Subject: SrFeS2.25Se0.75 ML-estimated highest phonon frequency
Hi, the value is 377 cm⁻¹.
The room-temperature ML-estimated shear modulus for Cr2NiF8 is approximately 29 gigapascals.
The room-temperature ML-estimated band gap E_g in TlLa2Ag3S5 is 2.50 electron volts.
Specification: ML-estimated bandgap of Rb3BaAg2As3S8, 2.04 electron volts
Importantly, the ML-estimated fundamental band gap of SrAg2SnS4 (P3221) is 1.29 electron volts.
Here we consider Tm2Ru2O7 (thulium ruthenium oxide), which has an ML-estimated bulk modulus of 173 GPa.
Here, Cu0.15Rb0.35GePb1.75S4 has an ML-estimated band gap of 2.04 eV.
Property summary for HgSb2H2F14: ML-estimated volume per atom, 14.47 Å³.